Estimates, from a fitted model

compound | ML-estimated lattice thermal conductivity [W/(m K)]
intermetallic AlRu2W, 9
Ag2BeGeSe4 [I-4, #82], 0.65
NdAgS2 (neodymium silver sulfide), 1.1
NaMnBe2P4N9, 16
CsGdHgS3 (cesium gadolinium mercury sulfide), 1.0
Nb0.81RhSb0.9Bi0.1, 3.8
LaTi2Al2Hg3Ru4, 3.6
KHfAgS3, 1.3
Sb2TeCl [C2/m, #12], 0.8
Cu0.01Bi1.5Sc0.5S3 (copper bismuth scandium sulfide), 1.0
Cs2ZnTe4Ge, 0.53
intermetallic Ti0.05Hf0.95ZrBi, 4.0
LaMn0.93Sb1.85As0.15, 1.9
CdPAu, 1.7
SrTi2FeSb2, 4.5
AuCdInTe3 (gold cadmium indium telluride), 0.8
CaIrSO, 7.4
Pb0.05Ge0.95Bi3SbTe7, 0.56
Ba3GaSb3 (barium gallium antimonide), 0.8
Bi0.56Sb1.44Te3, 1.0
La3Sb4Ni3, 2.2
Ag4AsS5Sb, 0.29
DySb2Au, 1.9
SmTe3Tl, 0.8
YZn2Sb2, 3.0
intermetallic YSnCd, 2.9
SrTlTaS4 (strontium thallium tantalum sulfide), 0.9
Al3TeSb5 [P63/mcm], 2.8
Ce2Mn3Ag9P7, 1.4
intermetallic TlCrFe, 3.9
intermetallic Sr5Al2Co6, 3.0
SnSc4S7 (tin scandium sulfide), 2.6